Estimated by a model fitted to DFT

Calculations on Pd migration by the interstitial mechanism in InGaAs2 (space group P-4m2) (ordered zinc-blende, charge +2) with surrogate HSE yield a migration barrier of 0.54 eV.
With estimated r²SCAN, we obtain for Sr_i diffusion in 3C-carborundum (2+ charge state) a migration barrier of 2.25 eV.
With ML-estimated r²SCAN, we obtain for Mn migration by the interstitial mechanism in C (space group Fd-3m) (diamond-cubic, charge +2) a migration barrier of 1.71 eV.
Calculations on B migration by the interstitial mechanism in Si (space group Fd-3m) (diamond-cubic, charge 0) with ML-estimated r²SCAN yield a migration barrier of 0.74 eV.
With ML-r²SCAN, we obtain for Mn_i diffusion in monoclinic hafnium dioxide (neutral charge state) a migration barrier of 2.61 eV.
With ML-estimated r²SCAN, we obtain for Sn_i diffusion in corundum aluminium oxide (2+ charge state) a migration barrier of 2.51 eV.
With surrogate r²SCAN, we obtain for Co_i diffusion in ordered zinc-blende Si0.5Ge0.5 (1- charge state) a migration barrier of 0.55 eV.
With ML-HSE, we obtain for diffusion of the N_P-V_P complex in zinc-blende gallium monophosphide (2- charge state) a migration barrier of 2.67 eV.